Estimates, from a fitted model

For each compound: ML-estimated band gap [eV]; ML-estimated formation enthalpy per atom [eV atom⁻¹]; ML-estimated hardness [GPa]; ML-estimated thermal conductivity κ [W/(m K)]
K2TlGa3Se6 [No. 15] | 2.1, -0.9, 1.42, 0.76
B0.99CeGa0.01N2 | 2.9, -1.6, 14.3, 6.4
H2As4O11 | 4.5, -1.3, 5.2, 5.2
NaIn0.88Fe0.12O2 [No. 166] | 2.9, -1.9, 4.17, 4.26
CaLa2Sn2S8 | 1.8, -1.6, 2.51, 0.79
As0.95N0.05 | 0.73, 0.04, 1.98, 2.94
BaNaCeS3 [Pnma] | 2.5, -2.2, 2.14, 1.18
Cs2PbI2.03Cl3.97 | 2.2, -1.4, 0.58, 0.336
CdI1.9Cl0.1 | 3.5, -0.73, 0.479, 0.69
KLuCdTe3 | 1.8, -1.1, 1.20, 0.83
BaZn3SiN4 [No. 88] | 2.7, -0.72, 9.7, 2.68
RbNb3(WO6)2 | 1.9, -2.6, 9.2, 2.46
BaPd3S4 | 1.0, -0.9, 3.04, 2.00
TbAsS4 | 2.3, -1.0, 2.31, 2.08
Y3ScO6 | 5.7, -4.0, 9.3, 8.4
ZnSe0.86Te0.14 | 2.4, -0.8, 1.43, 5.6